These calculated values have been blurred a little, so none is exact.

The table lists the approximate hybrid DFT (HSE06) metastable trap depth Ec − Et (+2/+1) for S vacancy in zinc-blende ZnS (F-43m) as about 1.08 eV.
For the metastable trap depth Ec − Et (+1/0) of a S vacancy defect adjacent to a S vacancy defect in zincblende SZn, approximate hybrid DFT (HSE06) yields about 2.6 eV.
For F on O's site next to N on O's site in alpha-quartz GeO2 (P3121) (remark: the host may rearrange around F_O–N_O(+3); F_O–N_O(+3) may not be converged), the metastable trap depth Ec − Et (+3/+2) expected from approximate hybrid DFT (HSE06) is about 4.7 eV.
Based on approximate hybrid DFT (HSE06), the metastable trap depth Ec − Et (−1/−2) for interstitial O next to interstitial O in monoclinic ZrO2 (P21/c) is estimated at 3.73 eV.
Approximate hybrid DFT (HSE06) | an In vacancy defect adjacent to a H interstitial in bixbyite In2O3 (Ia-3, No. 206) | metastable trap depth Ec − Et (−1/−2) | 0.48 eV
For a system consisting of a Mg atom occupying a Zn lattice site adjacent to an O vacancy defect in GaInO4Zn (P2/m, No. 10, alloy in an ordered configuration), the approximate hybrid DFT (HSE06) metastable trap depth Ec − Et (+1/0) is 0.20 eV.
Here the metastable trap depth Ec − Et (−2/−3) for a Li atom occupying a Zn lattice site adjacent to a Ga vacancy defect in GaInO4Zn (P2/m, No. 10, alloy in an ordered configuration) (remark: Li_Zn–v_Ga(-3) can rearrange into a lower defect; Li_Zn–v_Ga can rearrange into a lower defect) is given by approximate hybrid DFT (HSE06) as 1.46 eV.
For a C atom occupying an O lattice site adjacent to a Ga atom occupying a Hf lattice site in ordered Hf0.5Zr0.5O2 (Pc, No. 7, alloy in an ordered configuration), the metastable trap depth Ec − Et (−1/−2) expected from approximate hybrid DFT (HSE06) is 1.72 eV.
The metastable trap depth Ec − Et (+1/0) for a Ge atom occupying a Ga lattice site adjacent to a F interstitial in α-GaN, according to approximate hybrid DFT (HSE06), is 3.1 eV.
Property: metastable trap depth Ec − Et (0/−1); system: Ca on Al's site next to interstitial H in alpha-Al2O3 (R-3c); approximate hybrid DFT (HSE06) value: 1.29 eV.
For a H interstitial in cubic AlAs, the approximate hybrid DFT (HSE06) metastable trap depth Ec − Et (+1/0) is 0.2 eV.
